Er₂Sn₂As₃P₃O₁₉ in P-1, triclinic, at 300 K
functional: ML-r2SCAN+rVV10
four phonon percent of heat carrying phonons scattering: 16.6